Machine-learning estimates for possibly hypothetical materials (not calculations).

compound & method & remark & VBO (first layer relative to the second layer) [eV] \\
\hline
In$_{0.1875}$Al$_{0.5}$Ga$_{0.3125}$N/Ga$_{0.25}$Al$_{0.75}$N, coherently strained to (10−10)-oriented Al$_{0.5625}$Ga$_{0.4375}$N & ML-HSE06+SOC & this method failed a lab check & 0.50 \\